ζ-Fe2N-type W2C (101) covered by Bi (0001) by ML-r2SCAN+rVV10 (remark: this method failed a lab check) => work of separation 1.67 J/m²
fluorite-type ThO2 (111) covered by K (110) by ML-r2SCAN+rVV10 (remark: this method failed a lab check) => work of separation 0.27 J/m²
valentinite-type Sb2O3 (100) covered by Sn (100) by ML-r2SCAN+rVV10 (remark: this method failed a lab check) => work of separation 0.23 J/m²
TaN (10−11) (ε-TaN type) covered by RuAl (110) by ML-r2SCAN+rVV10 (remark: this method failed a lab check) => work of separation 3.52 J/m²